# Learned estimates of DFT results for known or invented materials

According to ML-r2SCAN, Zr<sub>6</sub>Sc<sub>2</sub>Cu<sub>4</sub>BPd<sub>7</sub>Pt [I4/mmm] has a degree of transport spin polarisation of -2 %.